Estimated by a model fitted to DFT

With ML-r²SCAN+rVV10, we obtain for a cubic RuAl(111)/cubic YMg(110) stack an ideal work of separation (W_sep) of 3.8 J m⁻².

Calculations on a cubic ScSe(100)/bcc Cs(100) stack with ML-r²SCAN+rVV10 yield an ideal work of separation (W_sep) of 0.4 J m⁻².

With ML-r²SCAN+rVV10, we obtain for a kesterite Cu2ZnSnS4(001)/anti-Ruddlesden–Popper Ca4Bi2O(001) stack an ideal work of separation (W_sep) of 1 J m⁻².

Calculations on an orthorhombic CaAg(010)/hexagonal Mg(0001) stack with ML-r²SCAN+rVV10 yield an ideal work of separation (W_sep) of 1.1 J m⁻².